Machine-learning estimates, not calculations

estimated HSE06 gives Fe_Hf + V_Hf complex [0] in HfO2 (monoclinic) a migration barrier of 3.25 eV.

ML-predicted HSE06 gives a nearest-neighbor pair of a Mn atom at an interstitial site and Zn replacing an Y atom in bixbyite Y2O3 a binding energy (positive if they attract) (Zn_Y(0) + Mn_i(+3) → Zn_Y–Mn_i(+3)) of 2.02 eV.

ML-predicted HSE06 predicts that an extra, interstitial C atom paired with an extra, interstitial Cr atom in C (Fd-3m) has a complex binding energy for total charge +2 of 3.54 eV.

surrogate HSE06 predicts that a nearest-neighbor pair of substitutional C on the Ga sublattice and B at a Ga site in β-Ga2O3 (remark: shallow levels aren't counted) has a +3/+2 charge-state transition energy above the VBM of 0.08 eV.